Estimated by a model fitted to DFT

Crystal; Symmetry; System; Functional; Remark; Result
α-aluminum oxide; R-3c, no. 167; K interstitial next to a Hf-for-Al substitution (K_i–Hf_Al); estimated hybrid DFT (HSE06); shallow levels aren't counted; (2+/+) CTL above the VBM 6.15 eV
wurtzite ZnO; P63mc; Si on Zn's site next to Ti on Zn's site; estimated hybrid DFT (HSE06); -; E_bind ((Si_Zn-Ti_Zn)•• from Si_Zn•• + Ti_Zn• + e⁻, energy released on pairing) -0.46 eV
h-boron nitride; -; Mn-for-B substitution next to a Be-for-B substitution (Mn_B–Be_B); estimated hybrid DFT (HSE06); -; E_bind (EF at the VBM, energy released on pairing) 1.56 eV
2H-tungsten diselenide; P6_3/mmc, no. 194; P-for-W substitution next to a Na-for-W substitution (P_W–Na_W); estimated hybrid DFT (HSE06); shallow levels aren't counted; (-/2-) CTL above the VBM 0.71 eV
HfO2; P21/c; Fe migration by the interstitial mechanism, monoclinic, charge 0; ML-predicted DFT (r2SCAN); -; migration barrier 2.28 eV
IGZO; P2/m, no. 10; Ca-for-Ga substitution next to a Ba-for-In substitution (Ca_Ga–Ba_In), ordered alloy structure; surrogate hybrid DFT (HSE06); -; E_bind ((Ba_In-Ca_Ga)′ from Ba_In× + Ca_Ga′, energy released on pairing) 0.18 eV
α-SnO; P4/nmm; Hf on Sn's site next to interstitial Mn; surrogate hybrid DFT (HSE06); -; E_bind (EF at the VBM, energy released on pairing) 0.23 eV
tetragonal STO; -; Co interstitial next to a Si-for-Sr substitution (Co_i–Si_Sr); ML-estimated hybrid DFT (HSE06); -; E_bind ((Si_Sr-Co_i)• from Si_Sr× + Co_i•, energy released on pairing) 0.78 eV